Surrogate-model predictions

When P4/nmm TaMoN(001) on Fm-3m CeO2(110) is calculated with ML-r2SCAN+rVV10 (remark: this method failed a lab check: work of separation), the work of separation is 1.86 J/m².
We ran ML-r2SCAN+rVV10 on the cubic SrTl(111)/hexagonal Pt2Ge(11-21) interface and found that its work of separation is 2.15 J/m².